formula & functional & remark & result \\
\hline
GaP$_{0.3125}$Sb$_{0.6875}$/In$_{0.3125}$Al$_{0.0625}$Ga$_{0.625}$As interface, (001) orientation, at the in-plane lattice constant of InP & ML-HSE06 with spin–orbit coupling & this method failed a lab check & VBO (GaP$_{0.3125}$Sb$_{0.6875}$ relative to In$_{0.3125}$Al$_{0.0625}$Ga$_{0.625}$As) 0.4 eV \\
orthorhombic PtGe$_{2}$ (110)/cubic GeTe (100) stack & ML-r2SCAN+rVV10 & this method failed a lab check & work of separation 0.9 J m⁻² \\